However they are worded, all statements below give machine-learned estimates of the named method's results, not calculations or measurements. Some random noise has been added.

The value we adopt for the ML-estimated hybrid DFT (HSE06) trap binding energy (last interstitial only, all species neutral, positive if trapped) of the Fe_i defect attached to a monovacancy with one N substituted in its first shell in Ge is about 3.9 eV.
[ML-estimated hybrid DFT (HSE06)] The binding energy of the complex (energy released on pairing) for neutral pair from neutral constituents for the Scᵢ–Na_{Si} pair in zincblende SiGe (an ordered alloy) is 3.1 eV.
Based on ML-estimated hybrid DFT (HSE06), the association energy for neutral pair from neutral constituents (positive = bound) for a defect pair of interstitial C and interstitial Ni in Si is estimated at 1.3 eV.
Result for a nearest-neighbor Te_{Ge}–Cu_{i} pair in α-Ge, ML-estimated hybrid DFT (HSE06) level, binding energy of the complex (positive = bound) for neutral pair from neutral constituents: 0.50 eV.
The ML-estimated hybrid DFT (HSE06) prediction for the binding energy for neutral pair from neutral constituents (> 0 is attractive) of the (Au_Ge + Mo_i) complex in diamond-cubic Ge is 1.6 eV.
Density functional theory with ML-estimated hybrid DFT (HSE06) puts the overall binding energy for a vacant site bordered by one Al and three B in substitutional positions in diamond-cubic germanium (No. 227) (remark: all defects neutral) at 0.4 eV.
[ML-estimated hybrid DFT (HSE06)] The total association energy (energy released when the vacancy and all dopants come together, all species neutral) for a single CPV defect in diamond cubic Si is 2.5 eV.
The ML-estimated hybrid DFT (HSE06) number for the binding energy (positive if they attract) (between neutral defects) of the complex formed by zinc substituting for silicon and an interstitial aluminum atom in zinc-blende Si0.5Ge0.5 (ordered alloy) is about 2.0 eV.
The ML-estimated hybrid DFT (HSE06) functional places the incremental interstitial binding energy for an interstitial tungsten atom added to a single As4V defect in Ge (remark: all defects neutral) at about 1.6 eV.
The value we adopt for the ML-estimated hybrid DFT (HSE06) capture energy (drop in energy on adding one neutral interstitial to the neutral cluster) of a single aluminum interstitial held at a vacant site bordered by one Si in substitutional positions in diamond-cubic Ge (Fd-3m) is 6.0 eV.
The value we adopt for the ML-estimated hybrid DFT (HSE06) interstitial trapping energy of interstitial platinum attached to a dopant-vacancy complex of composition Zn4V in diamond-cubic Ge (remark: all defects neutral) is about 1.9 eV.
The short answer is that the ML-estimated hybrid DFT (HSE06) capture energy (drop in energy on adding one neutral interstitial to the neutral cluster) for an extra boron atom between lattice sites trapped by a vacancy with two Mg on neighbouring lattice sites in Ge is 3.1 eV.
Result for diamond-cubic Ge (Fd-3m) containing an extra ruthenium atom between lattice sites attached to a cluster of two B substituted next to a vacancy, ML-estimated hybrid DFT (HSE06) level, neutral-interstitial binding energy: about 4.5 eV.
ML-estimated hybrid DFT (HSE06) total binding energy (neutral cluster relative to all its separate neutral parts, positive if bound) for the dopant-decorated vacancy Ga2BiV in Ge: 2.9 eV.
